Machine-learning estimates, not calculations

β-silicon nitride, V_Si-Ag_Si associate; ML-HSE (remark: shallow levels aren't counted); transition level above valence band (-4/-5) 3.69 eV